Values estimated by a neural network for materials that may not exist (not calculations):

Task: estimate the ML-r2SCAN+rVV10 result for the Mn2N homobilayer (remark: this method failed a lab check).
Answer: work of separation 0.42 J/m²

Task: estimate the ML-r2SCAN+rVV10 with HSE06 band edges result for the Ni(100)/single-layer WSi2N4 contact (remark: this method failed a lab check).
Answer: electron barrier 0.4 eV

Q: What does ML-r2SCAN+rVV10 with HSE06 band edges give for chromium replacing magnesium in ordered MgTe0.5Se0.5 (space group Cm) (remark: further charges may be stable)?
A: The transition level above valence band (0/-1) is 2.2 eV.

Q: What does ML-DFT-r2SCAN give for Li4Mn8Fe3GaO16 (space group P-4m2)?
A: The hole mass is 7 m_e.

Q: What does ML-DFT-r2SCAN give for the (001) surface plane of Li-Ba-Cu compound LiBaCu (space group P4/nmm)?
A: The work function is 2.5 eV.

Q: What does ML-r2SCAN+rVV10 give for the (01-12) surface of K2Cd5F12 (space group R-3m)?
A: The surface energy is 0.6 J/m2.

Q: What does an ML model of a dielectric-dependent hybrid + spin-orbit coupling give for the PbTiO3/Bi0.5La0.5AlO3 heterojunction, strained to LaScO3 (001) (remark: this method failed a lab check)?
A: The electron barrier from the first layer into the second is 0.9 eV.

Task: estimate the ML-HSE06 + spin-orbit coupling result for Al0.875Ga0.125As0.9375Sb0.0625/Al0.3125Ga0.6875As0.875Sb0.125 on GaAs0.9375Sb0.0625(001) (remark: this method failed a lab check).
Answer: hole barrier from the first layer into the second -0.4 eV

Q: What does ML-DFT-r2SCAN give for the (110) surface plane of C5H3BrN2S (space group P21/c)?
A: The ionization energy is 5.8 eV.

Task: estimate the ML-DFT-r2SCAN result for CuNi on HfSiO4 (remark: a learned potential made the glass; this method failed a lab check).
Answer: effective work function 4.4 eV

Q: What does ML-DFT-r2SCAN give for ordered Ba2Mg0.75Zn0.25Ga2As3P (space group C2/m)?
A: The hole mass is 0.6 m_e.

Task: estimate the ML-r2SCAN with HSE06 band edges result for the VPt2–c-BN(001) interface (remark: this method failed a lab check).
Answer: electron barrier 3.4 eV